Values estimated by a neural network for materials that may not exist (not calculations):

| Formula | Symmetry | Theory | Direct-transition absorption onset at α = 10 × 10⁴ cm⁻¹ [eV] |
|---|---|---|---|
| Rb4CuSi2O7 | P-1 | ML-r2SCAN shifted to the HSE06 gap | 5.25 |
| NdGd3Ag8O10 | I4/mmm | ML-r2SCAN shifted to the HSE06 gap | 3.35 |
| Ba3 Ge2 Mg1 O8 | C2/c | ML-r2SCAN shifted to the HSE06 gap | 6.59 |
| K3 Na3 S4 Se2 | P21 | ML-r2SCAN shifted to the HSE06 gap | 3.42 |